Estimated by a model fitted to DFT

We ran ML-predicted r²SCAN+rVV10 on perovskite GdScO3 (001) grown on orthorhombic La3TaO7 (001) and found that its work of separation is 1.66 J/m².
We ran ML-predicted r²SCAN+rVV10 on tetragonal NbAs (001) grown on CsCl-type TmTl (100) and found that its work of separation is 3.19 J/m².
We ran ML-predicted r²SCAN+rVV10 on Fm-3m K2Pt(110) on P21/c LaTaO4(100) and found that its work of separation is 1.09 J/m².
We ran ML-predicted r²SCAN+rVV10 on monoclinic Nb6C5 (11-1) grown on trigonal BeF2 (10-10) (remark: this method failed a lab check: work of separation) and found that its work of separation is 1.4 J/m².
We ran ML-predicted r²SCAN+rVV10 on tetragonal Nb5Si3 (100) grown on bcc Nb (100) and found that its work of separation is 4.27 J/m².
We ran ML-predicted r²SCAN+rVV10 on a film of Ce (001) on YB6 (111) (remark: this method has passed no lab check, and failed one on pairs that react) and found that its work of separation is 2.36 J/m².
When cubic SrCl2 (111) grown on tetragonal AlInAs2 (100) [zincblende (110)] is calculated with ML-predicted r²SCAN+rVV10, the work of separation is 0.41 J/m².
We ran ML-predicted r²SCAN+rVV10 on hexagonal AuSn (0001) grown on orthorhombic SrZnO2 (001) (remark: this method failed a lab check: work of separation) and found that its work of separation is 1.12 J/m².
We ran ML-predicted r²SCAN+rVV10 on cubic TiRu (111) grown on cubic V3Si (111) and found that its work of separation is 4.85 J/m².
When Fe(110) on LiGaO2(100) (β-NaFeO2 structure) is calculated with ML-predicted r²SCAN+rVV10 (remark: this method failed a lab check: a work of adhesion's change between two substrates), the work of separation is 2.04 J/m².
When tetragonal ZnF2 (101) grown on rhombohedral Cs2O (0001) is calculated with ML-predicted r²SCAN+rVV10, the work of separation is 0.5 J/m².
When rhombohedral PdCoO2 (01-12) grown on tetragonal CuGaS2 (110) is calculated with ML-predicted r²SCAN+rVV10 (remark: this method failed a lab check: work of separation), the work of separation is 0.87 J/m².
When orthorhombic LaRh (001) grown on hexagonal V2AlC (0001) is calculated with ML-predicted r²SCAN+rVV10, the work of separation is 3.05 J/m².
We ran ML-predicted r²SCAN+rVV10 on Pnnm PtO2(100) on F-43m BN(110) and found that its work of separation is 1.38 J/m².
When tetragonal CoPt (001) grown on cubic ZrRh3 (110) is calculated with ML-predicted r²SCAN+rVV10, the work of separation is 4.53 J/m².
When anti-ThCr2Si2-type Gd2BiO2 (001) grown on monoclinic As2Te3 (001) is calculated with ML-predicted r²SCAN+rVV10 (remark: this method failed a lab check: work of separation), the work of separation is 2.21 J/m².